{"formula": "Zr2IrPtCu2Al2", "sg": "No. 115", "xc": "ML-r²SCAN", "elastic stiffness constant C33 [GPa]": 197}
{"formula": "Mg6ZnAu2 intermetallic", "sg": "No. 189", "xc": "ML-r²SCAN", "elastic stiffness constant C33 [GPa]": 77}
{"formula": "Rb3AsS4", "sg": "No. 62", "xc": "ML-r2SCAN+rVV10", "elastic stiffness constant C33 [GPa]": 34}
{"formula": "Zr2SiN4", "sg": "P21/m", "xc": "ML-r²SCAN", "elastic stiffness constant C33 [GPa]": 350}
{"formula": "yttrium gallium copper oxide (Y5Ga4Cu2O2)", "sg": "No. 6", "xc": "ML-r²SCAN", "elastic stiffness constant C33 [GPa]": 153}
{"formula": "CuBi2F8", "sg": "P1", "xc": "ML-r²SCAN", "elastic stiffness constant C33 [GPa]": 77}
{"formula": "Mg5Rh", "sg": "Cmmm", "xc": "ML-r²SCAN", "elastic stiffness constant C33 [GPa]": 74}
{"formula": "V2FeCu4TcOs", "sg": "R-3", "xc": "ML-r²SCAN", "elastic stiffness constant C33 [GPa]": 318}
{"formula": "ZnGaSbS", "sg": "Fddd", "xc": "ML-r²SCAN", "elastic stiffness constant C33 [GPa]": 105}
{"formula": "ZnInBiTe2S2", "sg": "No. 5", "xc": "ML-r2SCAN+rVV10 and r2SCAN", "elastic stiffness constant C33 [GPa]": 49}
{"formula": "BaSb(LaO3)F2", "sg": "No. 143", "xc": "ML-r2SCAN+U and HSE06", "elastic stiffness constant C33 [GPa]": 68}
{"formula": "sodium yttrium tantalum oxide (NaY2TaO6)", "sg": "No. 14", "xc": "ML-r²SCAN", "elastic stiffness constant C33 [GPa]": 201}
{"formula": "ordered Hf0.25Zr0.75Si", "sg": "No. 6", "xc": "ML-r²SCAN", "elastic stiffness constant C33 [GPa]": 258}
{"formula": "nickel sulfide (Ni2S3)", "sg": "No. 109", "xc": "ML-r2SCAN+rVV10", "elastic stiffness constant C33 [GPa]": 136}
{"formula": "mercury lanthanum rhodium oxide (Hg2LaRhO6)", "sg": "No. 14", "xc": "ML-r²SCAN", "elastic stiffness constant C33 [GPa]": 174}
{"formula": "La2Y2Co3Ni3Ge4", "sg": "No. 12", "xc": "ML-r²SCAN", "elastic stiffness constant C33 [GPa]": 139}
{"formula": "scandium yttrium platinum germanide (Sc2YPt3Ge4)", "sg": "No. 115", "xc": "ML-r²SCAN", "elastic stiffness constant C33 [GPa]": 190}
{"formula": "rhodium aluminum fluoride (RhAl2F9)", "sg": "No. 12", "xc": "ML-r2SCAN+U", "elastic stiffness constant C33 [GPa]": 157}
{"formula": "YInTeSe", "sg": "R3m", "xc": "ML-r2SCAN+rVV10", "elastic stiffness constant C33 [GPa]": 47}
{"formula": "Sc6NS5", "sg": "No. 12", "xc": "ML-r²SCAN", "elastic stiffness constant C33 [GPa]": 195}
{"formula": "Ba2Rh5Au4 intermetallic", "sg": "No. 69", "xc": "ML-r²SCAN", "elastic stiffness constant C33 [GPa]": 182}
{"formula": "SrYb2In5Hg4Ir2", "sg": "No. 123", "xc": "ML-r²SCAN", "elastic stiffness constant C33 [GPa]": 99}
{"formula": "Y9MnAl3B3Te2", "sg": "I4/mmm", "xc": "ML-r²SCAN", "elastic stiffness constant C33 [GPa]": 121}
{"formula": "BaP7", "sg": "I41/acd", "xc": "ML-r²SCAN", "elastic stiffness constant C33 [GPa]": 58}